Surrogate-model predictions

formula & case & method & binding energy (positive if they attract) (B_N(+1) + Lu_B(+1) → B_N–Lu_B(+2)) [eV] \\
\hline
bulk hexagonal BN & B at a site normally held by N paired with substitutional Lu on the B site at nearest-neighbour distance & ML-HSE06 & 3.09 \\